Approximate values from a learned model for real and hypothetical materials (not simulated directly):

According to ML-r2SCAN, Al1 Cu8 Ga2 (C2/m, No. 12) has an elastic constant (C66) of 85 GPa.

At the ML-r2SCAN level, Cu1 Ni1 Pt1 (Cm, No. 8) shows an elastic constant (C66) of 92 GPa.

According to ML-r2SCAN, Al2 Co1 Ga1 Se6 (C2/c, No. 15) has an elastic constant (C66) of 28 GPa.

At the ML-r2SCAN level, Ga5 Sc8 Zn5 Zr2 (Imm2, No. 44) shows an elastic constant (C66) of 77 GPa.

At the ML-r2SCAN level, Au1 Ce1 Ga4 (Cmcm, No. 63) shows an elastic constant (C66) of 37 GPa.

According to ML-r2SCAN+U, Ta12MnCr3Ni2Se24O12 (P1) has an elastic constant (C66) of 31 GPa.

According to ML-r2SCAN, Hg1 Pd5 (C2/m, No. 12) has an elastic constant (C66) of 64 GPa.

At the ML-r2SCAN level, Li2 N4 O12 Zn1 (Pc, No. 7) shows an elastic constant (C66) of 11 GPa.